Estimates for ideal, clean interfaces

formula & method & remark & work of separation [J/m²] \\
\hline
Ti (0001)/X1 oxyorthosilicate-type La$_{2}$SiO$_{5}$ (−101) & ML-r2SCAN+rVV10 & this method failed a lab check: a work of adhesion's change between two substrates & 1.74 \\